A (1-11)-oriented surface of C15H22O3 in P1 (from the bulk band edges) was studied in ML-hybrid DFT (HSE06), where its E_vac − E_VBM equals 6.08 eV.

Within ML-hybrid DFT (HSE06), a (100)-oriented surface of CdZnGeS4 in I-4 (from the bulk band edges) is found to have an E_vac − E_VBM of 7.56 eV.

The (10-11) surface of LiBaP in P63/mmc (from the bulk band edges) was studied in ML-hybrid DFT (HSE06), where its E_vac − E_VBM equals 2.54 eV.

Within ML-hybrid DFT (HSE06), a (210)-oriented surface of nitrate of soda in P4332 (from the bulk band edges) is found to have an E_vac − E_VBM of 8.14 eV.

The (001) surface of Sr2In2As3 in C2/m (from the bulk band edges) was studied in ML-DFT (r2SCAN), where its E_vac − E_VBM equals 3.59 eV.

The (2-1-13) surface of MgTcO3 in R-3 (from the bulk band edges) was studied in ML-DFT (r2SCAN), where its E_vac − E_VBM equals 5.93 eV.

Within ML-hybrid DFT (HSE06), a (0001)-oriented surface of Cs2Th(BO3)2 in R-3m (from the bulk band edges) is found to have an E_vac − E_VBM of 4.39 eV.

Within ML-hybrid DFT (HSE06), the (11-1) surface of Ca2B2O5 in P21/c (from the bulk band edges) is found to have an E_vac − E_VBM of 6.79 eV.

Within ML-DFT (r2SCAN), a (210)-oriented surface of RbHgF3 in Pm-3m (from the bulk band edges) is found to have an E_vac − E_VBM of 5.56 eV.

Within ML-DFT (r2SCAN), a (310)-oriented surface of ordered SrMg1.5Zn0.5P2 in C2/m (from the bulk band edges) is found to have an E_vac − E_VBM of 3.87 eV.

Within ML-DFT (r2SCAN), a (001)-oriented surface of NaTiZnAgO4 in C2/m (from the bulk band edges) is found to have an E_vac − E_VBM of 3.55 eV.

A (001)-oriented surface of Rb7Cu3Bi2O11 in P1 (from the bulk band edges) was studied in ML-DFT (r2SCAN), where its E_vac − E_VBM equals 3.14 eV.

Within ML-r2SCAN+rVV10, a (101)-oriented surface of Cs2PtBr4 in P4/mmm (from the bulk band edges) is found to have an E_vac − E_VBM of 5.44 eV.

Within ML-r2SCAN+rVV10, a (001)-oriented surface of CaAgAcTe3 in P21/m (from the bulk band edges) is found to have an E_vac − E_VBM of 5.07 eV.

A (100)-oriented surface of Bi2CuCoO6 in C2/c (from the bulk band edges) was studied in ML-r2SCAN+U, where its E_vac − E_VBM equals 5.15 eV.

A (10-10)-oriented surface of gadolinium scandium oxide in P63cm (from the bulk band edges) was studied in ML-hybrid DFT (HSE06), where its E_vac − E_VBM equals 5.88 eV.

A (001)-oriented surface of LaAuO3 in Pbcm (from the bulk band edges) was studied in ML-DFT (r2SCAN), where its E_vac − E_VBM equals 5.49 eV.

Within ML-hybrid DFT (HSE06), the (10-13) surface of Cs2Bi2Ga2O7 in P-3m1 (from the bulk band edges) is found to have an E_vac − E_VBM of 6.17 eV.

The (010) surface of CsSrVO4 in P21/m (from the bulk band edges) was studied in ML-hybrid DFT (HSE06), where its E_vac − E_VBM equals 7.05 eV.

A (101)-oriented surface of Sr2FeTaO6 in Cm (from the bulk band edges) was studied in ML-r2SCAN+U, where its E_vac − E_VBM equals 5.33 eV.

A (10-17)-oriented surface of Mg2Al2Se5 in R-3m (from the bulk band edges) was studied in ML-r2SCAN+rVV10, where its E_vac − E_VBM equals 5.33 eV.

The (10-11) surface of LaKO2 in P63/mmc (from the bulk band edges) was studied in ML-DFT (r2SCAN), where its E_vac − E_VBM equals 3.40 eV.

A (110)-oriented surface of Bi2Ge2O7 in C2/m (from the bulk band edges) was studied in ML-DFT (r2SCAN), where its E_vac − E_VBM equals 6.39 eV.

Within ML-r2SCAN+U, a (11-2)-oriented surface of Na3CoS3 in P-1 (from the bulk band edges) is found to have an E_vac − E_VBM of 4.74 eV.

The (10-10) surface of SnB2O3F2 in P31m (from the bulk band edges) was studied in ML-DFT (r2SCAN), where its E_vac − E_VBM equals 6.66 eV.

Within ML-DFT (r2SCAN), a (0001)-oriented surface of Lu2(SeO3)3 in P63/m (from the bulk band edges) is found to have an E_vac − E_VBM of 6.57 eV.

Within ML-DFT (r2SCAN), a (100)-oriented surface of Sr2Si5N8 in Ccc2 (from the bulk band edges) is found to have an E_vac − E_VBM of 5.58 eV.

Within ML-r2SCAN+rVV10, a (10-2)-oriented surface of RbKMoSe4 in P21/m (from the bulk band edges) is found to have an E_vac − E_VBM of 4.86 eV.

A (110)-oriented surface of indium(II) sulfide in Pnnm (from the bulk band edges) was studied in ML-r2SCAN+rVV10, where its E_vac − E_VBM equals 5.88 eV.

Within ML-DFT (r2SCAN), a (010)-oriented surface of VSbO2F6 in P-1 (from the bulk band edges) is found to have an E_vac − E_VBM of 10.30 eV.

A (010)-oriented surface of Ba4SrGe2N6 in Fddd (from the bulk band edges) was studied in ML-hybrid DFT (HSE06), where its E_vac − E_VBM equals 2.49 eV.

Within ML-hybrid DFT (HSE06), a (010)-oriented surface of ordered Hf0.5Ti0.5Ge11N16 in P21212 (from the bulk band edges) is found to have an E_vac − E_VBM of 6.71 eV.